- ZrB$_{12}$/GaN (0001) interface: ML-r²SCAN interface energy 0.38 J/m²
- GaSrSbO$_5$ (P-1, No. 2): ML-HSE electronic permittivity 3.39
- Y$_2$C (0001) contact to PtS$_2$ (0001): ML-r2SCAN+rVV10 with HSE06 band edges (remark: this method failed a lab check) electron barrier 0.66 eV
- SiGe$_3$ with an a-Sm$_2$O$_3$ overlayer: ML-r2SCAN with hybrid band edges (remark: a learned potential made the glass; this method failed a lab check; 4f levels left out) electron barrier 2.04 eV
- Li2TcO3 (P-1): ML-r2SCAN+U formation energy -2.01 eV/atom
- I in the Rh matrix (T = 650 K): ML-r²SCAN free energy of segregation to grain boundaries -1.31 eV
- Hf$_3$FeB$_2$C$_2$(100) slab (Amm2, No. 38): ML-r²SCAN adsorption energy of N by r2SCAN -1.85 eV
- Tb2Y4Zn7Ga2Pt2 (P-62m): ML-r²SCAN (remark: 4f levels left out) estimated band gap 0.00 eV
- Ca4Ir3O10 (P21/c): ML-r²SCAN formation energy -2.01 eV/atom
- ErMg (100) contact to KNdS$_2$ (10-14): ML-r2SCAN+rVV10 with HSE06 band edges (remark: this method failed a lab check; 4f levels left out) electron barrier 0.19 eV
- C (carbon) (P6$_3$/mmc, No. 194), dilute La solute: ML-r2SCAN+rVV10 heat of solution from its element 6.91 eV
- S in the Ti matrix (T = 400 K): ML-r²SCAN free energy of segregation to grain boundaries -0.52 eV